# Properties predicted by machine learning for possibly hypothetical materials

ML-r2SCAN+rVV10 run on CaCO₃(0001)/MnTe(0001) junction finished: interface dipole potential = -0.66 eV
ML-r2SCAN+rVV10 run on TbPO₄(100)/LaTaO₄(001) junction finished: interface dipole potential = 0.97 eV
ML-r2SCAN+rVV10 run on LaMg₂(111)/NdOCl(001) junction finished: interface dipole potential = 0.13 eV
ML-r2SCAN+rVV10 run on HgCdTe₂(112) [zincblende (110)]/ZnSb₂O₆(100) junction finished: interface dipole potential = -1.48 eV
ML-r2SCAN+rVV10 run on NaI(100)/RbAlF₄(001) junction finished: interface dipole potential = 0.18 eV
ML-r2SCAN+rVV10 run on Ag₃AsSe₃(112̄0)/SnO₂(110) junction finished: interface dipole potential = -0.93 eV
ML-r2SCAN+rVV10 run on As(0001)/Bi₂TeO₆(110) junction finished: interface dipole potential = -0.49 eV
ML-r2SCAN+rVV10 run on AlB2-type YSi₂(101̄1)/ZnCr₂O₄(111) junction finished: interface dipole potential = -0.17 eV